Compound	Symmetry	Method	CBM effective mass [mₑ]
Ga5La8Ba2O21	P21/c	ML-r2SCAN	4.7
TlCdN3O6	R3	ML-r2SCAN	5.3
Rb3Ce2USe6	P1	ML-r2SCAN+rVV10	3.3
Ga3InSi2Se2	I-42d	ML-r2SCAN, without spin-orbit coupling, over all directions	0.114
MgZn3O4	P-43m	ML-r2SCAN	0.261
Sr4SiN4	P21/c	ML-r2SCAN	0.38
Cs2GeSbS4I	P21	ML-r2SCAN+rVV10	1.03
CuNiAgF5	P-1	ML-r2SCAN+U	12.5
Ti4Na2O9	I-42m	ML-r2SCAN+rVV10	1.96
AuPTe	Pca21	ML-r2SCAN+rVV10	0.30
Ru7Be2O12	P-1	ML-r2SCAN+U	4.0
Li6Si2O7	R-3	ML-r2SCAN	0.61
Cs4AgAuAs2	C2/m	ML-r2SCAN+rVV10	0.40
Np2Ca9Ba3O16	C2/m	ML-r2SCAN	3.9
RuCuF3	P212121	ML-r2SCAN	2.9
VPO4F	P-1	ML-r2SCAN+U	2.8
RhAu3K3O8	R-3m	ML-r2SCAN	6.7
PtSeS	P-1	ML-r2SCAN+rVV10	0.45
RhAsS4	C2/m	ML-r2SCAN+rVV10	0.59
AlKSi3O8	P-1	ML-r2SCAN, without spin-orbit coupling, over all directions	0.50
NbInO3	R-3	ML-r2SCAN+U	1.92
RuPoBr6	R3	ML-r2SCAN+rVV10	2.15
TaCoZnO5	C2/c	ML-r2SCAN+U	10.3
Be2SrP2	P-3m1	ML-HSE06 with spin–orbit coupling	0.40